Estimates, from a fitted model

# ML-estimated melting temperature T_m [kelvins]; ML-estimated volume per atom [Å³/atom]; ML-estimated Debye temperature [K]
AsIO2F8 | 330, 14.97, 191
BaCrSe4 | 1200, 27.9, 173
zinc metagermanate (ZnGeO3) | 1600, 10.09, 491
Al2O8Tl6Zr | 1200, 18.35, 209
ScV3SCl12O5 | 490, 23.3, 191
KSm3F10 (Fm-3m) | 1400, 14.35, 342
HoLi2 | 700, 25.0, 196
BaSi4O4 | 1500, 17.67, 398
Hf11Al10 | 2100, 18.93, 341
ZrFe2Zn3 | 1300, 14.63, 355
Rb2Mg2SnBr10 | 700, 33.8, 137
Cu2GeSe4 | 840, 22.0, 210
HfTeO | 1900, 20.1, 225
MgSn2O5 | 2100, 12.20, 507
Cd0.19Sr0.81F2 | 1500, 15.32, 363
Ag3SbS4 | 910, 23.6, 180
GaBiBr6 | 540, 33.5, 128
Mn2Al | 1500, 12.41, 576
K3Al2F9 | 990, 13.62, 392
LuW | 2200, 21.0, 207
TlAgS2 | 880, 25.0, 169
CdBi2Se4 | 1000, 27.9, 171
GaGe2 | 550, 20.7, 293
Li3YF6 | 1000, 10.71, 484
hafnium trichloride (HfCl3) | 800, 27.3, 163
BeCdBr2Cl2 | 630, 27.0, 158
EuMn6S8 | 1400, 19.38, 297
Tl4Ge5S12 | 800, 25.9, 179
BeS3F20 | 160, 13.71, 174
CeSBr0.82Cl0.18 | 1600, 26.6, 233
SrZr2Al6Ge2C5 | 2000, 14.29, 573
YMgScNiO5 | 2200, 11.01, 557